Surrogate-model predictions

crystal  symmetry  system  functional  remark  result
HfZrO4  Pc  Ag_Zr-Be_Zr complex, an ordered alloy  ML-HSE06  shallow levels aren't counted  thermodynamic 0/-1 level above the valence band 0.94 eV
BeO  P63mc  interstitial Ga diffusion, wurtzite, charge +1  ML-predicted r2SCAN  -  diffusion barrier 0.8 eV
α-quartz SiO2  -  one Sr atom in place of a host Si atom in the first coordination shell of a single Y atom replacing Si  ML-HSE06  -  energy released by the reaction Sr_Si(-1) + Y_Si(-1) → Sr_Si–Y_Si(-2) 0.31 eV
hexagonal GeO2  -  one Zr atom in place of a host Ge atom and an interstitial N atom side by side  ML-predicted HSE06  -  fixed-charge binding energy (q = -1) 0.75 eV